Sb (R-3m), dilute Mn solute by ML-r2SCAN+rVV10 => ΔH_sol (elemental solute reference) 0.63 eV
Nb3AsP6O24 (R3) by ML-r2SCAN => predicted energy band gap 2.40 eV
monoclinic Ac₅S₇(1 0 1) slab (C2/m) by ML-r2SCAN+rVV10 => surface energy per unit area 0.74 J/m2
cubic VBi₂(1 1 1) slab (Fd3̄m) by ML-r2SCAN+rVV10 => work function Φ 4.19 eV
amorphous 23.5Al₂O₃·44.4MgO·32.1HfO₂ by ML-r2SCAN+rVV10 (remark: a learned potential made the glass) => density (d) 5.24 g/cc
orthorhombic ordered GaSb₀.₂₅P₀.₇₅ (Pmn2₁) by ML-HSE06 => predicted energy band gap 1.63 eV
rhombohedral InSc(BO₃)₂ (R3̄) by ML-HSE06 => predicted energy band gap 6.01 eV
Si3TiO8 (P-1), (01-1) surface, from the bulk band edges by ML-r2SCAN => ionisation energy 8.44 eV